Predictions of a model fitted to DFT for real and hypothetical materials (not simulated directly):

Hf5Se8 (space group P-3m1) by ML-HSE06 → predicted VBM–CBM gap 0.00 eV
Ag2Ca8Ru (space group R-3m) by ML-HSE06 → predicted VBM–CBM gap 0.00 eV
Mg3Mo2O9V (space group Cm) by ML-HSE06 → predicted VBM–CBM gap 1.49 eV
Cd8Mg8NP31Sn16 (space group P1) by ML-HSEsol → predicted VBM–CBM gap 1.50 eV
TlReBr6 (space group C2/c) by ML-HSE06 → predicted VBM–CBM gap 0.39 eV
CuGaSSe (space group Pmm2) by ML-HSE06 → predicted VBM–CBM gap 1.24 eV
AgGeNaO6Te (space group Cm) by ML-QSGW → predicted VBM–CBM gap 4.18 eV
BaMo2O8Sr (space group I-4m2) by ML-HSE06 → predicted VBM–CBM gap 5.52 eV
NaAgCeCl6 (space group P-31c) by ML-HSE06 → predicted VBM–CBM gap 2.00 eV
Bi4NiS3 (space group P2/c) by ML-HSE06 → predicted VBM–CBM gap 0.00 eV
Li3SbSe4 (space group I-43m) by ML-HSEsol → predicted VBM–CBM gap 1.73 eV
DyO4Rb5 (space group Pbca) by ML-HSE06 (remark: 4f levels left out) → predicted VBM–CBM gap 3.14 eV
Sm3Ga5O12 (space group Ia-3d) by ML-HSE06 (remark: 4f levels left out) → predicted VBM–CBM gap 5.18 eV
KLi2BiBr6 (space group R3) by ML-HSE06 → predicted VBM–CBM gap 4.37 eV
HfSbSe (space group C2/m) by ML-HSE06 → predicted VBM–CBM gap 0.00 eV
HfMnTa (space group Amm2) by ML-HSE06 → predicted VBM–CBM gap 0.00 eV
CdSbO3 (space group R3) by ML-DD-RSH-CAM with spin-orbit coupling → predicted VBM–CBM gap 2.73 eV
Tl4HgBr6 (space group P4/mnc) by ML-HSE06 → predicted VBM–CBM gap 2.47 eV
Cl5CsK4 (space group C2) by ML-HSE06 → predicted VBM–CBM gap 6.32 eV
Rb3ScTe6Y2 (space group C2/m) by ML-HSE06 → predicted VBM–CBM gap 1.91 eV
H8N4S3Se2 (space group P-1) by ML-HSE06 → predicted VBM–CBM gap 2.72 eV
Ce3P12Se6Sn5Tl6 (space group P2/m) by ML-HSE06 → predicted VBM–CBM gap 0.00 eV
Ag16La7O8Ta8V (space group P1) by ML-HSE06 → predicted VBM–CBM gap 0.00 eV
RbAlPo2 (space group I-42d) by ML-HSE06 → predicted VBM–CBM gap 1.83 eV